NiPt7 [Fm-3m, #225]
functional: ML-DFT (r2SCAN)
room-temperature resistivity: 11 μΩ cm

Sr6Sn15Te4Pd15 [Immm, #71]
functional: ML-DFT (r2SCAN)
room-temperature resistivity: 67 μΩ cm

InCuZn4 [P-6m2, #187]
functional: ML-DFT (r2SCAN)
room-temperature resistivity: 10 μΩ cm

YCu2Ni [Fm-3m, #225]
functional: ML-DFT (r2SCAN)
room-temperature resistivity: 20 μΩ cm

Y3Mg3Ga2Ni3 [P6_3/mcm, #193]
functional: ML-DFT (r2SCAN)
room-temperature resistivity: 62 μΩ cm

FeSiTe [P4/nmm, #129]
functional: ML-DFT (r2SCAN)
room-temperature resistivity: 44 μΩ cm

Hf4TaN5 [I4/m, #87]
functional: ML-DFT (r2SCAN)
room-temperature resistivity: 22 μΩ cm

Ta10BiS3 [I4/mmm, #139]
functional: ML-PBEsol+SOC
room-temperature resistivity: 56 μΩ cm